Estimates for ideal, clean interfaces

| crystal | theory | remark | work of separation [J m-2] |
|---|---|---|---|
| Re(0001) on Sr-ended SrHfO3(010) (orthorhombic perovskite structure) | ML-estimated r2SCAN+rVV10 | this method failed a lab check: a work of adhesion's change between two substrates | 1 |
| film of SrCl2(111) on CdCl2(0001) | ML-estimated r2SCAN+rVV10 | - | 0.2 |
| I4/mcm Ta2B(001) on Im-3m V(100) | ML-estimated r2SCAN+rVV10 | - | 5.2 |
| Cu(111) on Zr-terminated SrZrO3(101) (orthorhombic perovskite structure) | ML-estimated r2SCAN+rVV10 | this method failed a lab check: a work of adhesion's change between two substrates | 1.2 |
| film of DyH2(110) on MgF2(100) | ML-estimated r2SCAN+rVV10 | this method failed a lab check: work of separation | 0.7 |
| film of Mo3Te4(10-11) on Sr2Ge(100) | ML-estimated r2SCAN+rVV10 | this method failed a lab check: work of separation | 1.3 |
| Pm-3m ErMg(100) on R-3m PdCoO2(01-12) | ML-estimated r2SCAN+rVV10 | - | 4 |
| film of MoP(0001) on BaMg2Sb2(10-11) | ML-estimated r2SCAN+rVV10 | this method failed a lab check: work of separation | 1.9 |
| film of TiO2(101) (I41/amd) on Sr2GeSe4(100) | ML-estimated r2SCAN+rVV10 | - | 0.6 |
| film of TiB2(10-11) on Sr2Ge(010) | ML-estimated r2SCAN+rVV10 | this method failed a lab check: work of separation | 1.8 |
| film of NbPd3(112) on CaCl2(110) | ML-estimated r2SCAN+rVV10 | this method failed a lab check: work of separation | 0.7 |
| P6/mmm YSi2(10-11) on I41md NbAs(101) | ML-estimated r2SCAN+rVV10 | - | 2 |
| film of PtGe(001) on ZrGe(110) | ML-estimated r2SCAN+rVV10 | - | 2.2 |
| film of BaAl2O4(0001) on AgCoO2(0001) | ML-estimated r2SCAN+rVV10 | - | 1.3 |
| P63/mmc Nb2AlC(0001) on F-43m BeSe(100) | ML-estimated r2SCAN+rVV10 | this method failed a lab check: work of separation | 2.3 |
| film of AuSn4(001) on NiSb(0001) | ML-estimated r2SCAN+rVV10 | - | 2.8 |
| film of Zr(0001) on Ba2ZnSb2(110) | ML-estimated r2SCAN+rVV10 | this method failed a lab check: work of separation | 1.2 |
| film of AlN(10-10) on YPO4(110) | ML-estimated r2SCAN+rVV10 | - | 1.1 |
| Al(001) on Al-terminated Nb2AlC(0001) (211 MAX structure) | ML-estimated r2SCAN+rVV10 | this method has passed no lab check, and failed one on pairs that react | 2.5 |
| P-3m1 Ti2O(10-10) on P21/c MoO2(10-1) | ML-estimated r2SCAN+rVV10 | - | 4.9 |
| film of WN(10-10) on PdF4(100) | ML-estimated r2SCAN+rVV10 | this method failed a lab check: work of separation | 1.9 |
| film of PrMg2(110) on Ca2PI(10-14) | ML-estimated r2SCAN+rVV10 | this method failed a lab check: work of separation | 0.9 |
| film of Ru(0001) on Lu(10-11) | ML-estimated r2SCAN+rVV10 | - | 4.2 |
| film of Pt2Ge(10-10) on K2PtCl4(201) | ML-estimated r2SCAN+rVV10 | this method failed a lab check: work of separation | 0.6 |